Machine-learning estimates, not calculations

HfZrO4 (Pc), complex of an Y atom occupying a Zr site and a Zr vacancy, an ordered alloy / surrogate HSE06 / E_B (neutral) 0.87 eV
beta-Si3N4, Ga-on-N substitution immediately neighbouring C at a site normally held by Si / ML-HSE06 / binding energy with pair and constituents neutral 2.67 eV
monoclinic HfO2, Sn atom occupying a Hf site paired with an extra, interstitial H atom / estimated HSE06 / binding energy associated with Sn_Hf(0) + H_i(+1) → Sn_Hf–H_i(+1) 0.1 eV
wurtzite BeO (P63mc), Se on O's site next to interstitial Ni / estimated HSE06 / complex binding energy for total charge -2 1.26 eV
bixbyite Sc2O3, Ge substituting for Sc immediately neighbouring substitutional O on the Sc site / surrogate HSE06 / Fermi-level-dependent binding energy at the conduction band's bottom -0.3 eV
3C-SiC (F-43m), Ga substituting for Si next to a C_i interstitial / ML-predicted HSE06 / binding energy of the neutral pair 2.04 eV
InGaZnO4 (P2/m), complex of substitutional Y on the Zn sublattice and a Zr atom occupying a Ga site, an ordered alloy / ML-predicted HSE06 / complex binding energy, Y_Zn(+1) + Zr_Ga(+1) → Y_Zn–Zr_Ga(+2) -0.15 eV
monoclinic ZrO2, single Ti atom replacing Zr in the first coordination shell of the Co interstitial / estimated HSE06 / complex binding energy, Ti_Zr(+1) + Co_i(+3) → Ti_Zr–Co_i(+4) 0.16 eV
zinc-blende GaAs, P in place of one As atom beside Ge replacing a Ga atom / estimated HSE06 / association energy for Ge_Ga(+1) + P_As(0) → Ge_Ga–P_As(+1) -0.02 eV
wurtzite GaN (P63mc), nearest-neighbour pair of substitutional Nb on the Ga site and B substituting for Ga / ML-predicted HSE06 / energy lowering upon pairing, B_Ga(0) + Nb_Ga(0) → B_Ga–Nb_Ga(0) 0.3 eV
bixbyite In2O3 (Ia-3), Sn_In-Co_i pair / surrogate HSE06 / binding energy in the neutral charge state -0.43 eV
zinc-blende CdTe (F-43m), Ga on the Cd site paired with a Li atom at an interstitial site / ML-predicted HSE06 / energy lowering upon pairing, Ga_Cd(+1) + Li_i(+1) → Ga_Cd–Li_i(+2) -0.32 eV
Si2N2O (Cmc21), single N interstitial and O substituting for Si on neighbouring sites / ML-HSE06 / binding energy in the neutral charge state 2.95 eV
wurtzite ZnO, Mo occupying one Zn site as a nearest neighbour of the Nb-on-Zn substitution / ML-HSE06 / binding energy associated with Mo_Zn(+1) + Nb_Zn(+1) → Mo_Zn–Nb_Zn(+2) -0.2 eV
rutile GeO2 (P42/mnm), Ga occupying one Ge site and K occupying one Ge site on neighbouring sites / ML-estimated HSE06 / fixed-charge binding energy for Ga_Ge(-1) + K_Ge(-2) → Ga_Ge–K_Ge(-3) -0.35 eV
silicon, K interstitial beside Cr at a Si site / estimated HSE06 / reaction energy gain for Cr_Si(0) + K_i(+1) → Cr_Si–K_i(+1) 0.33 eV